Machine-learning estimates, not calculations

Within ML-predicted r2SCAN+rVV10, SrO(100) [Fm-3m] on NaBr(100) [Fm-3m] is found to have a work of separation of 0.37 J/m². Within ML-predicted r2SCAN+rVV10, GeSb2Te4(0001) [R-3m] on ZnGeO3(0001) [R-3] is found to have a work of separation of 0.43 J/m². BiTi8O7(010) [Cmmm] on CuPN2(110) [I-42d] was studied in ML-predicted r2SCAN+rVV10 (remark: this method failed a lab check: work of separation), where its work of separation equals 2.27 J/m². Within ML-predicted r2SCAN+rVV10, P63/mmc Ho(10-10) on Pnma Ni2Si(100) is found to have a work of separation of 3.86 J/m². Within ML-predicted r2SCAN+rVV10, NiAl(110) on LiNbO3(11−20) (lithium niobate type) (remark: this method failed a lab check: a work of adhesion's change between two substrates) is found to have a work of separation of 0.89 J/m². Within ML-predicted r2SCAN+rVV10, Pd3Sn(110) [Pm-3m] on Sr2NBr(0001) [R-3m] (remark: this method failed a lab check: work of separation) is found to have a work of separation of 0.66 J/m². Within ML-predicted r2SCAN+rVV10, CrO2(100) [P42/mnm] on Cu2GeTe3(010) [Imm2] is found to have a work of separation of 0.85 J/m². Within ML-predicted r2SCAN+rVV10, ThN(100) [Fm-3m] on NbPd3(112) [I4/mmm] is found to have a work of separation of 2.75 J/m². Within ML-predicted r2SCAN+rVV10, Hf2Ge(211) [I4/mcm] on BaNbO3(100) [Pm-3m] is found to have a work of separation of 2.05 J/m². Within ML-predicted r2SCAN+rVV10, SrPd5(11-21) [P6/mmm] on MoC(11-20) [P-6m2] is found to have a work of separation of 3.58 J/m². Within ML-predicted r2SCAN+rVV10, NdTe(100) [Fm-3m] on MgB2(10-11) [P6/mmm] is found to have a work of separation of 1.44 J/m². Within ML-predicted r2SCAN+rVV10, TaC(100) [Fm-3m] on Zr2Ni(101) [I4/mcm] is found to have a work of separation of 3.28 J/m². R3m MoS2(0001) on Fdd2 PtF4(010) was studied in ML-predicted r2SCAN+rVV10, where its work of separation equals 0.4 J/m². ZrN(100) [Fm-3m] on InSb(100) [F-43m] was studied in ML-predicted r2SCAN+rVV10 (remark: this method failed a lab check: work of separation), where its work of separation equals 1.24 J/m². WC(10-10) [P-6m2] on Ta2Ni(101) [I4/mcm] was studied in ML-predicted r2SCAN+rVV10, where its work of separation equals 5.44 J/m². Fm-3m Pb(111) on Fm-3m Rb2PtCl6(111) was studied in ML-predicted r2SCAN+rVV10 (remark: this method failed a lab check: work of separation), where its work of separation equals 0.43 J/m².